# Values estimated by a neural network for possibly hypothetical materials

* single-layer tin disulfide/lead (111): ML-r2SCAN+rVV10 unrelaxed work of separation 0.50 J/m²
* monolayer MoSe2 on ZrN(100): ML-r2SCAN+rVV10 unrelaxed work of separation 1.13 J/m²
* single-layer lead iodide/platinum ditelluride: ML-r2SCAN+rVV10 unrelaxed work of separation 0.19 J/m²
* single-layer bismuth oxybromide/titanium ditelluride: ML-r2SCAN+rVV10 unrelaxed work of separation 0.22 J/m²
* single-layer α-In2Se3 (octahedral indium down)/rhodium (110): ML-r2SCAN+rVV10 unrelaxed work of separation 2.68 J/m²
* single-layer molybdenum ditelluride/vanadium ditelluride: ML-r2SCAN+rVV10 unrelaxed work of separation 0.31 J/m²
* single-layer palladium disulfide/iron (100): ML-r2SCAN+rVV10 unrelaxed work of separation 4.24 J/m²
* single-layer bismuth oxyiodide/dicalcium nitride: ML-r2SCAN+rVV10 unrelaxed work of separation 1.36 J/m²